Calculated results with some random noise added

approximate HSE06 run on HfSiO4 (space group I41/amd), B on Si's site next to Si on Hf's site finished: pairing energy (energy cost of separating the pair) for neutral defects = 1.65 eV
approximate HSE06 run on zinc oxide, Ga_Zn–V_Zn center finished: pairing energy (energy cost of separating the pair) for Ga_Zn[+] + V_Zn[0] -> (Ga_Zn-V_Zn)[+] = 0.45 eV
approximate HSE06 run on Si2N2O (space group Cmc21), C on N's site next to a vacancy of N (remark: C_N–v_N can rearrange into a lower defect; at or just beyond a band edge in HSE06) finished: (3-/2-) triple acceptor level above the valence band = 7.47 eV
approximate r²SCAN run on TiO2 (space group P42/mnm), Ta migration by the interstitial mechanism, rutile, charge +5 (remark: r2SCAN's barrier changed by -0.34 eV from the smaller supercell to the larger, so it may not be converged in the cell's size; In r2SCAN another form that isn't compact lies up to 0.2 eV below the one that the barrier counts from) finished: migration energy for two-dimensional diffusion in the (0 0 1) plane = 1.19 eV
approximate HSE06 run on monoclinic hafnia (space group P21/c, no. 14), Al_Hf–Lu_Hf center (remark: the host may rearrange around Al_Hf–Lu_Hf(0)) finished: pairing energy (energy cost of separating the pair) for Al_Hf[0] + Lu_Hf[0] -> (Al_Hf-Lu_Hf)[0] = 1.04 eV
approximate r²SCAN run on germanium, Si–vacancy pair moving on the Ge sublattice, 2- charge state, unpaired electrons: 2 (remark: The lowest form has the vacancy as far from the guest as the definition allows, so they may repel, and be kept together only by the definition; At the lowest form or the saddle a carrier is only weakly bound, and spreads over much of the supercell; If the spin changes on the way, to 0 unpaired electrons, the barrier in r2SCAN could be as low as 0.39 eV; If the spin changes on the way, to 0 unpaired electrons, the barrier in HSE06 could be as low as 0.41 eV) finished: 3D migration barrier = 0.6 eV
approximate HSE06 run on beta-gallium(III) oxide (space group C2/m, no. 12), Hf_Ga–N_O center finished: (+/2+) double donor level above the valence band = 1.38 eV
approximate HSE06 run on α-aluminum oxide (space group R-3c, no. 167), V_O–V_O center finished: (+/2+) double donor level above the valence band = 3.26 eV
approximate r²SCAN run on BN (space group F-43m), Zn migration by the vacancy mechanism, zinc-blende, on B's site, paired with a vacancy of B, charge -4 (remark: The guest and the vacancy have formal charges of one sign, so they may repel, and be kept together only by the definition) finished: 3D migration barrier = 3.06 eV
approximate HSE06 run on HfZrO4 (space group Pc), Ga on Hf's site next to Sc on Hf's site, an ordered alloy (remark: Ga_Hf–Sc_Hf(-4) can rearrange into a lower defect; some electrons of Ga_Hf–Sc_Hf(-4) may be the host's own; the host may rearrange around Ga_Hf–Sc_Hf(-4); some electrons of Ga_Hf(-3) may be the host's own; the host may rearrange around Ga_Hf(-3)) finished: pairing energy (energy cost of separating the pair) for Ga_Hf[3-] + Sc_Hf[-] -> (Ga_Hf-Sc_Hf)[4-] = -0.59 eV
approximate HSE06 run on aluminum nitride, Be_Al–H_i center finished: (2-/0) transition level above the valence band = 4.25 eV
approximate HSE06 run on 4H-silicon carbide, C_Si–Cl_C center (remark: C_Si–Cl_C can rearrange into a lower defect) finished: (0/+) donor level above the valence band = 2.36 eV